Values estimated by a neural network.

Formula & Space group & Method & Remark & Highest-frequency Γ mode without LO–TO splitting [cm^-1] \\
\hline
La$_2$Zn$_3$P$_4$ & I4$_1$/amd & ML-r2SCAN+rVV10 & without LO-TO splitting & 351 \\
HgH2TeO2Cl4 & Pmn21 & ML-r2SCAN & without LO-TO splitting & 3547 \\
Sm$_2$Cu(SO$_4$)$_2$(TeO$_3$)$_2$ & P$\bar{1}$ & ML-r2SCAN & without LO-TO splitting & 1186 \\
LuMgON & Pca21 & ML-r2SCAN & without LO-TO splitting & 639 \\